| formula | space group | method | optical dielectric constant |
|---|---|---|---|
| MnZrF6 | P-1 | ML-r2SCAN+U and HSE06 | 2.12 |